Estimated by a model fitted to DFT

Within estimated HSE06, the In_Al-Sr_Al complex in w-AlN is found to have a charge-conserving binding energy for In_Al(0) + Sr_Al(+2) → In_Al–Sr_Al(+2) of -0.1 eV. Within ML-predicted HSE06, Nb on Ga's site next to interstitial Co in β-Ga2O3 is found to have a binding energy (Fermi level at the host's own trapped hole's level) of -1.49 eV. Within ML-predicted HSE06, Bi migration by the interstitial mechanism in CaF2 (Fm-3m) (fluorite-type, charge +1) is found to have a long-range migration barrier of 1.29 eV. Within surrogate HSE06, La occupying one Ga site as a nearest neighbour of a single O atom replacing As in ZB GaAs is found to have a E_B (neutral) of 1.15 eV. Within ML-estimated HSE06, S on the O site paired with a Cr interstitial in monoclinic HfO2 (P21/c) is found to have an energy lowering upon pairing, S_O(+4) + Cr_i(+4) → S_O–Cr_i(+8) of -2.55 eV. Within surrogate HSE06, the Cl_i-Cl_i complex in anatase TiO2 (I41/amd) (remark: shallow levels aren't counted) is found to have a thermodynamic charge transition level (+2/+1) from the valence band of 2.61 eV. The nearest-neighbour configuration of Cu occupying one Al site and the Ta-on-Al substitution in α-Al2O3 (R-3c) was studied in ML-predicted HSE06, where its binding energy of the pair in charge state +1 equals 1.28 eV. The interstitial K atom in the +1 charge state in zinc-blende InP was studied in ML-predicted r2SCAN, where its hopping barrier for long-range diffusion equals 1.18 eV. Within estimated HSE06, a Pt substitutional neighboring a vanadium substitutional in Si-I is found to have a binding energy for (Pt(Si)–vanadium(Si))[1+] from Pt(Si)[0] + vanadium(Si)[1+] (isolated defects minus complex) of 0.88 eV. Within ML-predicted HSE06, the B_Zr-V_Zr pair with charge -5 in ZrO2 (P21/c) (monoclinic) is found to have an energy barrier for diffusion (excluding formation) of 2.07 eV. Cr_int^+3 in WS2 (P63/mmc) (bulk 2H) was studied in surrogate HSE06, where its activation energy for migration equals 1.23 eV. Within ML-HSE06, the Sr_In-Na_i pair in bixbyite In2O3 is found to have a fixed-charge binding energy for Sr_In(-1) + Na_i(+1) → Sr_In–Na_i(0) of 0.51 eV.